Approximate values: calculated results with some random noise added.

The approximate r2SCAN activation energy of diffusion for vacancy-mediated germanium diffusion on the molybdenum sublattice in bcc Mo (Im-3m) is 4.14 eV.
Using approximate HSE06, we find that the binding energy (positive if they attract) (In_Hf(0) + Y_Hf(0) → In_Hf–Y_Hf(0)) for the Y(Hf)-In(Hf) complex in m-HfO2 (remark: the host may rearrange around In_Hf–Y_Hf(0)) is about 1.58 eV.
Within the approximate HSE06 approximation, the partition energy (inside AlN less inside GaN) for Zn in place of Al or Ga at the interface of AlN on GaN(0001) (2.85×10¹⁴ per cm²) takes the value 0.15 eV.
Next is Sn in place of Ge or Si at the interface of Si0.5Ge0.5 on Si(001) (1.69×10¹⁴ per cm²) (remark: the alloy is an ordered stand-in), where approximate r2SCAN puts the shift of the band offsets (Si0.5Ge0.5 less Si) at -0.02 eV.
Note that the approximate r2SCAN segregation energy per defect for a Σ27(115) grain boundary in Co with substitutional Si at the tight site is 0.2 eV.
For Al on Hf's site next to N on O's site in HfZrO4 (Pc, an ordered alloy), we find the approximate HSE06 metastable transition level above valence band (+1/0) to be about 2.4 eV.
In this work, the segregation energy (from the interior of In0.5Al0.5As) for In0.5Al0.5As on (001) In0.5Ga0.5As with Sb substitution for As at the interface (1.44×10¹⁴/cm²) at the approximate HSE06 level is about -0.1 eV.
This section concerns the v(O)-Ge(Ga) complex in beta-Ga2O3, whose binding energy (positive if they attract) (Fermi level at the conduction band's bottom) in approximate HSE06 is 0.7 eV.
Next is LaYO3(110) (Pnma) grown on ZnO(11-20) (P63mc), where approximate r2SCAN+rVV10 with HSE06 band edges puts the conduction offset (film less substrate) at about 3.62 eV.
The approximate r2SCAN+rVV10 with HSE06 band edges result for the valence offset (film less substrate) of TiO2(110) (P42/mnm) grown on BN(110) (F-43m) is -0.65 eV.
We consider vacancy-mediated hafnium diffusion on the aluminum sublattice in θ-Al2O3 (C2/m, -2 charge state), for which the approximate r2SCAN upper bound on the migration barrier (in all three dimensions) is about 3.7 eV.
In this work, the segregation energy (from the interior of InP) for As- or P-site Bi at the In0.5Ga0.5As-on-InP(001) interface (0.72×10¹⁴/cm²) at the approximate r2SCAN level is -0.06 eV.
For a system consisting of the Y(Zr)-C(O) complex in monoclinic ZrO2, the approximate r2SCAN lowest energy found relative to the nearest pair (charge -3, 4.63 Å apart) is about -0.38 eV.
The binding energy (positive if they attract) (La_Hf(-1) + Mg_Hf(0) → La_Hf–Mg_Hf(-1)) obtained with approximate r2SCAN for the Mg(Hf)-La(Hf) complex in ferroelectric orthorhombic HfO2 (remark: the host may rearrange around Mg_Hf(0)) is 0.8 eV.
The approximate HSE06 data give the segregation energy (from the interior of Si0.5Ge0.5) for Mg in place of Ge or Si at the interface of Si0.5Ge0.5 on Si(110) (1.19×10¹⁴ per cm²) (remark: another sort of site lies lower; the alloy is an ordered stand-in) as about 0.05 eV.
The table lists the approximate HSE06 binding energy (positive if they attract) (between neutral defects) for the P(Si)-B(Si) complex in 3C-SiC (F-43m) as about 2.31 eV.
